Estimates for ideal, clean interfaces

We ran surrogate r²SCAN+rVV10 on hexagonal cadmium (10-11) grown on tetragonal strontium disulfide (001) (remark: this method failed a lab check: work of separation) and found that its work of separation is 1.4 J/m².
We ran surrogate r²SCAN+rVV10 on P-62m TaN(10-11) on Pnna GeAsSe(001) (remark: this method failed a lab check: work of separation) and found that its work of separation is 1.1 J/m².
When tetragonal tungsten disilicide (001) grown on tetragonal CuPN2 (101) is calculated with surrogate r²SCAN+rVV10 (remark: this method failed a lab check: work of separation), the work of separation is 2.9 J/m².
We ran surrogate r²SCAN+rVV10 on rhombohedral strontium cyanamide (01-12) grown on orthorhombic bismuth sulfide (100) and found that its work of separation is 0.5 J/m².
We ran surrogate r²SCAN+rVV10 on orthorhombic V3B4 (112) grown on hexagonal cadmium selenide (10-10) (remark: this method failed a lab check: work of separation) and found that its work of separation is 1.4 J/m².
We ran surrogate r²SCAN+rVV10 on rhombohedral SnSb2Te4 (0001) grown on tetragonal silver orthosilicate (101) and found that its work of separation is 0.8 J/m².
When P4/nmm InBi(001) on P4/mmm K2PtCl4(001) is calculated with surrogate r²SCAN+rVV10 (remark: this method failed a lab check: work of separation), the work of separation is 0.3 J/m².
We ran surrogate r²SCAN+rVV10 on cubic ruthenium aluminide (111) grown on cubic chromium (100) and found that its work of separation is 5 J/m².
We ran surrogate r²SCAN+rVV10 on cubic HoHg (100) grown on monoclinic bismuth vanadate (010) (remark: this method failed a lab check: work of separation) and found that its work of separation is 3.6 J/m².
When orthorhombic ZrPtGe (001) grown on cubic rubidium chloride (100) is calculated with surrogate r²SCAN+rVV10 (remark: this method failed a lab check: work of separation), the work of separation is 0.5 J/m².
When monoclinic niobium diantimonide (20-1) grown on cubic zinc telluride (110) is calculated with surrogate r²SCAN+rVV10 (remark: this method failed a lab check: work of separation), the work of separation is 0.4 J/m².
When rhombohedral boron (10-11) grown on hexagonal molybdenum disulfide (0001) is calculated with surrogate r²SCAN+rVV10, the work of separation is 1.2 J/m².
We ran surrogate r²SCAN+rVV10 on Immm V3B4(110) on P63/mmc MnSb(10-10) and found that its work of separation is 2.5 J/m².
When trigonal silicon ditelluride (10-10) grown on rhombohedral PtTe (0001) is calculated with surrogate r²SCAN+rVV10, the work of separation is 0.3 J/m².
We ran surrogate r²SCAN+rVV10 on hexagonal thallium (0001) grown on rhombohedral HgIn (11-20) and found that its work of separation is 0.9 J/m².
We ran surrogate r²SCAN+rVV10 on tetragonal Ti5Se4 (100) grown on tetragonal zinc tin phosphide (110) (remark: this method failed a lab check: work of separation) and found that its work of separation is 0.7 J/m².
We ran surrogate r²SCAN+rVV10 on cubic lanthanum monoselenide (100) grown on hexagonal molybdenum phosphide (10-10) and found that its work of separation is 2.3 J/m².
When Fm-3m Pb(110) on R-3m RbTmS2(10-14) is calculated with surrogate r²SCAN+rVV10 (remark: this method failed a lab check: work of separation), the work of separation is 0.6 J/m².
When orthorhombic lead bromide (001) grown on trigonal calcium magnesium nitride (0001) is calculated with surrogate r²SCAN+rVV10, the work of separation is 0.6 J/m².
We ran surrogate r²SCAN+rVV10 on tetragonal CoPt (001) grown on tetragonal pentatungsten trisilicide (100) and found that its work of separation is 3.8 J/m².
We ran surrogate r²SCAN+rVV10 on orthorhombic copper diselenide (101) grown on tetragonal lanthanum oxyfluoride (001) (remark: this method failed a lab check: work of separation) and found that its work of separation is 0.6 J/m².
We ran surrogate r²SCAN+rVV10 on Cmcm VB(010) on Fm-3m Ni(100) and found that its work of separation is 5.6 J/m².
We ran surrogate r²SCAN+rVV10 on orthorhombic Ru5Si3 (010) grown on cubic TmIn3 (100) and found that its work of separation is 3.1 J/m².
We ran surrogate r²SCAN+rVV10 on cubic magnesium aluminate (110) grown on cubic thallium bromide (110) and found that its work of separation is 0.7 J/m².